These calculated values have been blurred a little, so none is exact.

Estimated n-type SBH for the interface between ReSi and AlGaN2(0001) (remark: this method failed its lab check) (approximate r²SCAN with HSE06 band edges): 0.98 eV.
The E_seg (bulk → site) that approximate HSE06 + SOC assigns to B in a void on the film side of the a-Ti0.50Si0.50/Si interface (sample 1, site 3, coordinated by 1 Ti and 3 Si) is about -1.12 eV.
Method: approximate DFT-r2SCAN; property: migration barrier ΔE_m in all three dimensions (upper limit); structure: interstitial Sn (Sn_i) diffusion in IGZO (InGaZnO4) (P2/m, No. 10, ordered crystalline, charge state +2) (remark: r2SCAN's barrier changed by -0.48 eV from the smaller supercell to the larger, so it may not be converged in the cell's size; In r2SCAN a form with the displaced host atom further from the guest, or the host further rearranged, lies up to 0.3 eV below the lowest compact form); value: about 2.0 eV.
What does approximate r²SCAN+rVV10 with HSE06 band edges give for the p-type SBH of Ccce AuSn4(001) on R-3m Al4C3(0001) (remark: this method failed a lab check: a barrier's change between two metals on one substrate)? 1.60 eV.
For reference, the approximate DFT-r2SCAN binding energy E_b for Se_S^{×} + V_Mo′′ -> (Se_S-V_Mo)′′ (positive if bound) for Se on S's site next to a vacancy of Mo in 2H-MoS2 (P63/mmc) is about 0.3 eV.
